Properties predicted by machine learning for known or invented materials (not calculations)

Crystal & Space group & Method & Remark & Minimum lattice thermal conductivity [W/(m K)] \\
\hline
cubic Fe₁₅Si₄Ge₈W₃ & F4̄3m & ML-r²SCAN & probably metallic, and in good metals electrons carry most of the heat & 1.2 \\
tetragonal CoFeMnI₃Cl₃ & P4₂nm & ML-r²SCAN+U & - & 0.36 \\
orthorhombic Al₂PbS₄ & Fddd & ML-r²SCAN & - & 0.59 \\
rhombohedral RbCdN₃O₆ & R3 & ML-r²SCAN & - & 0.76 \\
Ta3Nb4Mo2 & C2/m & ML-r²SCAN & probably metallic, and in good metals electrons carry most of the heat & 0.72 \\
CuMgGe(AsO4)3 & R3c & ML-r²SCAN & - & 1.5 \\
hexagonal PtCoLa₂As₂ & P6̄m2 & ML-r²SCAN & probably metallic, and in good metals electrons carry most of the heat & 0.63 \\
tetragonal Ni₄LaBaSi₄ & P4/mmm & ML-r²SCAN & probably metallic, and in good metals electrons carry most of the heat & 0.80 \\
orthorhombic GaSr₃As₃ & Pnma & ML-r²SCAN & - & 0.54 \\
rhombohedral Cs₄Sb₈Se₇S₇ & R3̄ & ML-r²SCAN+rVV10 & - & 0.31 \\
tetragonal PdBaP₃ & I4mm & ML-r²SCAN & probably metallic, and in good metals electrons carry most of the heat & 0.78 \\
tetragonal Al₇NiLa₂ & I4₁md & ML-r²SCAN & probably metallic, and in good metals electrons carry most of the heat & 1.0 \\
cubic K₃SeF & Pm3̄m & ML-r²SCAN+rVV10 & - & 0.59 \\
tetragonal Ni₃Rh₂ & I4/mmm & ML-r²SCAN & probably metallic, and in good metals electrons carry most of the heat & 1.3 \\
orthorhombic LiNpO₄H₂ & P2₁2₁2₁ & ML-r²SCAN & - & 1.0 \\
orthorhombic Rh₃Cu₈Co₃Ga₂₀Sc₆Zr₆ & Amm2 & ML-r²SCAN & probably metallic, and in good metals electrons carry most of the heat & 1.0 \\
orthorhombic MnEu₂SbO₇ & Imma & ML-r²SCAN+U & probably metallic, and in good metals electrons carry most of the heat & 1.3 \\
monoclinic Sc₄Y₅Ge₄ & C2/m & ML-r²SCAN & probably metallic, and in good metals electrons carry most of the heat & 0.75 \\
Ca2AuAl & P21/m & ML-r²SCAN & probably metallic, and in good metals electrons carry most of the heat & 0.44 \\
hexagonal Al₃CuNb₃Si₂ & P6̄2m & ML-r²SCAN & probably metallic, and in good metals electrons carry most of the heat & 1.3 \\
tetragonal SnRu₂LaP & P4/nmm & ML-r²SCAN & probably metallic, and in good metals electrons carry most of the heat & 0.78 \\
hexagonal In₂Al₅Zr₁₀Si₅ & P6₃/mmc & ML-r²SCAN & probably metallic, and in good metals electrons carry most of the heat & 1.0 \\
tetragonal V₂Co₂PbO₈ & I4₁cd & ML-r²SCAN+U & - & 1.1 \\
triclinic Mo₆CaLi₂Se₈ & P1̄ & ML-r²SCAN & - & 0.65 \\
tetragonal Ni₇Pd & P4/mmm & ML-r²SCAN & probably metallic, and in good metals electrons carry most of the heat & 1.3 \\
rhombohedral Mg₃BiP₆Se₂₄ & R3 & ML-r²SCAN+U & probably metallic, and in good metals electrons carry most of the heat & 0.36 \\
tetragonal MoSnGaO₆ & P4₂nm & ML-r²SCAN+U & - & 1.8 \\
Ni9Cu2Zn & P4/mmm & ML-r²SCAN & probably metallic, and in good metals electrons carry most of the heat & 1.4 \\
Al3Pt3Cu2 & Immm & ML-r²SCAN & probably metallic, and in good metals electrons carry most of the heat & 0.9 \\
triclinic Mo₅Zn₂V₂ & P1̄ & ML-r²SCAN & probably metallic, and in good metals electrons carry most of the heat & 1.1 \\
orthorhombic Pd₆FeTi₉Sr₃ & Pmma & ML-r²SCAN & probably metallic, and in good metals electrons carry most of the heat & 0.67 \\
orthorhombic La₄CaSr₃O₁₀ & Aem2 & ML-r²SCAN & - & 1.0 \\